Estimates, from a fitted model

Table. ML-estimated energy of formation [eV/atom].
Ga3Sn (Pm-3m, #221), -0.01
BePb3F8, -2.62
Sr2CdN2, -0.55
Pt6Ge, -0.16
PrSI, -2.13
Sc2Ge2O7 (C2/m, #12), -2.87
YSi6, -0.17
AlTe3, -0.38
Mn7GeS12, -0.79
Na0.7Co0.25V0.75O2, -2.29
CuF6Si, -2.85
ordered Mo0.5W0.5O2, -2.08
Lu3AlS6 (Cmc21, #36), -2.05
Ag51Ge14, 0.03
LaSBr, -2.46
Sc3C11, -0.09
Fe2Si2Br5N3, -0.77
Ce6Hf4Zr5N13, -1.85
SrAsF7 (P-1, #2), -2.94
Cu3BiSe3, -0.25
CsIBr2 (Pnma, #62), -1.17
Cs2TaICuCl6, -1.64
NbS5, -0.62
LuAlHg3O6, -1.91